Machine-learning estimates, not calculations

Within ML-predicted r2SCAN+rVV10, a film of cubic GaN(110) on PbTi3O7(101) is found to have an interface separation energy of 0.8 J/m2.

a film of SrTiO3(110) on SnTe(110) was studied in ML-predicted r2SCAN+rVV10, where its interface separation energy equals 0.4 J/m2.